ML estimates (not simulated directly).

Calculations on the NbCr2/ZnS(001) metal-semiconductor junction with ML-DFT-r2SCAN yield an interface energy of 0.64 J/m².
Calculations on VSi2 on AlSb(110) with ML-DFT-r2SCAN yield an interface energy of 1.64 J/m².
With ML-DFT-r2SCAN, we obtain for the W2B/Si(110) metal-semiconductor junction an interface energy of 1.53 J/m².
With ML-DFT-r2SCAN, we obtain for the Ti2N/ZnO(000-1) metal-semiconductor junction an interface energy of -2.71 J/m².
Calculations on the ZrIr3/H-terminated diamond(100) metal-semiconductor junction with ML-DFT-r2SCAN yield an interface energy of 2.49 J/m².
With ML-DFT-r2SCAN, we obtain for CrGe on AlGaAs2(001) an interface energy of 1.50 J/m².
With ML-DFT-r2SCAN, we obtain for the Ti3Ir/AlGaSb2(001) metal-semiconductor junction an interface energy of 0.42 J/m².
With ML-DFT-r2SCAN, we obtain for the ScAu/β-Ga2O3(001) metal-semiconductor junction an interface energy of -3.58 J/m².
With ML-DFT-r2SCAN, we obtain for the PdSn3/InGaP2(110) metal-semiconductor junction an interface energy of 0.59 J/m².
Calculations on the PtIn2/Si(100) metal-semiconductor junction with ML-DFT-r2SCAN yield an interface energy of 0.76 J/m².
Calculations on PtGe on α-Ga2O3(0001) with ML-DFT-r2SCAN yield an interface energy of 1.38 J/m².
Calculations on the CoSi/β-Ga2O3(100) metal-semiconductor junction with ML-DFT-r2SCAN yield an interface energy of 1.67 J/m².
With ML-DFT-r2SCAN, we obtain for PtGe on 6H-SiC(0001) an interface energy of 1.16 J/m².
With ML-DFT-r2SCAN, we obtain for the LaSn3/GaN(000-1) metal-semiconductor junction an interface energy of 0.92 J/m².
Calculations on LaPt5 on GaSb(001) with ML-DFT-r2SCAN yield an interface energy of 0.07 J/m².
Calculations on RhAs on Si(111), with segregated Li with ML-DFT-r2SCAN yield an interface energy of -0.15 J/m².
With ML-DFT-r2SCAN, we obtain for the VNi2Ga/c-BN(110) metal-semiconductor junction an interface energy of 3.60 J/m².
Calculations on the FeSn/SiGe(100) metal-semiconductor junction with ML-DFT-r2SCAN yield an interface energy of 1.47 J/m².
With ML-DFT-r2SCAN, we obtain for AuSb2 on AlGaAs2(001) an interface energy of 0.75 J/m².
With ML-DFT-r2SCAN, we obtain for the VRh3/AlSb(110) metal-semiconductor junction an interface energy of -0.03 J/m².
With ML-DFT-r2SCAN, we obtain for the Sn4As3/3C-SiC(100) metal-semiconductor junction an interface energy of 1.55 J/m².
With ML-DFT-r2SCAN, we obtain for ZrVSi on CdTe(001) an interface energy of 0.28 J/m².
With ML-DFT-r2SCAN, we obtain for ZrCr2 on Ge(110) an interface energy of -0.18 J/m².
With ML-DFT-r2SCAN, we obtain for the NiGe/InAlAs2(001) metal-semiconductor junction an interface energy of 1.10 J/m².
Calculations on the Ti2Pd3/InGaP2(110) metal-semiconductor junction with ML-DFT-r2SCAN yield an interface energy of 0.12 J/m².
Calculations on the SrGe/N-terminated diamond(100) metal-semiconductor junction with ML-DFT-r2SCAN yield an interface energy of 2.37 J/m².
With ML-DFT-r2SCAN, we obtain for the Ni2Si/3C-SiC(100) metal-semiconductor junction an interface energy of 1.85 J/m².
With ML-DFT-r2SCAN, we obtain for the MgPd/Si(111) metal-semiconductor junction, with La segregated at the interface an interface energy of 0.04 J/m².
With ML-DFT-r2SCAN, we obtain for Ho on InGaAs2(110) an interface energy of -3.57 J/m².
With ML-DFT-r2SCAN, we obtain for the VPd2/AlGaN2(0001) metal-semiconductor junction an interface energy of 1.47 J/m².
Calculations on the Hf5Ga3/InAs(100) metal-semiconductor junction with ML-DFT-r2SCAN yield an interface energy of -0.21 J/m².
With ML-DFT-r2SCAN, we obtain for the Pd2Ge/6H-SiC(0001) metal-semiconductor junction an interface energy of 1.58 J/m².